Estimates, from a fitted model

Importantly, the ML-estimated forbidden gap of TbPrGa2CoSe7 is 1.49 electron volts.
Importantly, the ML-estimated volume per atom of K₂Li₂P₁₀O₁₇ is 14.40 Å^3.
Importantly, the ML-estimated lattice part of the thermal conductivity of Na₀.₈₅K₀.₁₅HF₂ is 1.11 W/(m K).
Importantly, the ML-estimated forbidden gap of the thallium iron tin selenide Tl₂FeSnSe₄ is 0.95 electron volts.
Importantly, the ML-estimated volume per atom of Ni₀.₈₉Fe₀.₁₂Al₀.₂₁Si₀.₇₉O₃ is 10.06 Å^3.
Importantly, the ML-estimated forbidden gap of NaMn(SeO₃)₂ is 2.24 electron volts.
Importantly, the ML-estimated compression modulus of magnesium germanium arsenide is 58 GPa.
Importantly, the ML-estimated electron affinity of the rubidium magnesium hydride Rb₅MgH₇ is 2.6 eV.
Importantly, the ML-estimated forbidden gap of Pb₀.₆Sr₀.₄SbO₂I is 2.81 electron volts.
Importantly, the ML-estimated forbidden gap of strontium phosphide is 0.40 electron volts.
Importantly, the ML-estimated compression modulus of NH₄P₄O₆Cl is 15.6 GPa.
Importantly, the ML-estimated compression modulus of the strontium calcium titanium oxide Sr₀.₉₇Ca₀.₀₃TiO₃ is 166 GPa.